Learned estimates of DFT results for real and hypothetical materials (not first-principles results)

Crystal, Symmetry, System, Method, Remark, Result
ordered AlSb₀.₇₅As₀.₂₅, "P4̄3m, no. 215", "Ga on the Al site, Δμ at the growth limit of lowest defect ΔHf", ML-r2SCAN+rVV10 with HSE06 band edges, further charges may be stable, E_form (EF at midgap) 0.0 eV
ordered Cd₀.₅Mg₀.₅S, "P4̄m2, no. 115", "Cd antisite on the Mg site, Δμ at the growth limit of lowest defect ΔHf", ML-r2SCAN with HSE06 band edges, further charges may be stable, E_form (EF at midgap) 0.0 eV
CdAl₄As₄Te, "R3m, no. 160", "Sb on the Te site, Δμ at the growth limit of lowest defect ΔHf", ML-r2SCAN with HSE06 band edges, further charges may be stable, E_form (EF at midgap) 0.6 eV
ordered Ge₀.₇₅Si₀.₂₅O₂, "P3₂21, no. 154", Li interstitial, "an ML model of the study of a defect (r2SCAN, against HSE06's band edges, with one trapped carrier's self-interaction removed)", further charges may be stable, defect formation energy at mid-gap under the most favorable growth conditions -0.5 eV
YIn₇N₈, "Cm, no. 8", "Mg on the Y site, Δμ at the growth limit of lowest defect ΔHf", ML-r2SCAN with HSE06 band edges, further charges may be stable, E_form (EF at midgap) 0.8 eV
Sn3GeSe4, Pm, "Pd on Se's site, in the growth that favours it most", ML-r2SCAN+rVV10 with HSE06 band edges, further charges may be stable, E_form (EF at midgap) 1.5 eV
SrCaZn2As3, C2/m, interstitial Co, "an ML model of the study of a defect (r2SCAN, against HSE06's band edges)", further charges may be stable, defect formation energy at mid-gap under the most favorable growth conditions 2.0 eV
NaLaGa₄S₈, "Fddd, no. 70", "Mg on the Na site, Δμ at the growth limit of lowest defect ΔHf", ML-r2SCAN with HSE06 band edges, further charges may be stable, E_form (EF at midgap) 0.6 eV
KAsO₃ (potassium metaarsenate), "P2₁/c, no. 14", "Al on the As site, Δμ at the growth limit of lowest defect ΔHf", ML-r2SCAN+rVV10 with HSE06 band edges, further charges may be stable, E_form (EF at midgap) 2.5 eV
AgCuGa2O4, P-6m2, "Sr on Ag's site, in the growth that favours it most", ML-r2SCAN with HSE06 band edges, further charges may be stable, E_form (EF at midgap) 3.1 eV
KLaTe₂, "R3̄m, no. 166", "La antisite on the K site, Δμ at the growth limit of lowest defect ΔHf", ML-r2SCAN+rVV10 with HSE06 band edges, further charges may be stable, E_form (EF at midgap) -1.0 eV
Mg2Cd2TePo3, C2, "Te vacancy, in the growth that favours it most", ML-r2SCAN+rVV10 with HSE06 band edges, further charges may be stable, E_form (EF at midgap) 1.8 eV